crystal  space group  method  Fröhlich α (holes)
sodalite-type Cd₄Al₆O₁₂S  -  ML-r2SCAN  9.8
Sc₃SbSe₆  Fddd, orthorhombic  ML-r2SCAN+rVV10 and r2SCAN  1.21
Ac₂O₂Te  I4/mmm, tetragonal  ML-r2SCAN  2.70
Ba₂SrF₆  P1, triclinic  ML-r2SCAN  17.7
Ni(PF₆)F  P1̄, triclinic  ML-r2SCAN  14.1
K₂ZnIn₂S₅  Cm, monoclinic  ML-r2SCAN  3.01
ThZr₂O₆  P1̄, triclinic  ML-r2SCAN  3.9
Ba3WN4  Pmn21  ML-r2SCAN  3.3
Pt2IF3  C2221  ML-r2SCAN  1.14
C11H9F3RuS  P-1  ML-r2SCAN+rVV10 and r2SCAN  4.1
CsZnSb  P6₃/mmc, hexagonal  ML-r2SCAN+rVV10 and r2SCAN  0.53
KBeSb  P6₃/mmc, hexagonal  ML-r2SCAN+rVV10 and r2SCAN  0.60
Bi2MgF12  P-1  ML-r2SCAN+rVV10 and r2SCAN  14.8
Ba₃Sr₂Mg₃As₃F₉  Cmcm, orthorhombic  ML-r2SCAN  4.0
CsMoAuSe₂  P4/mbm, tetragonal  ML-r2SCAN+rVV10 and r2SCAN  1.30
Sb₂S₃  P2₁/c, monoclinic  ML-r2SCAN+rVV10 and r2SCAN  1.17